Moreover, Pd0.9Mg0.1 has an ML-estimated modulus of rigidity of 46.4 GPa.
entry: Ba2Al3Cd | ML-estimated rigidity modulus | 25.0 GPa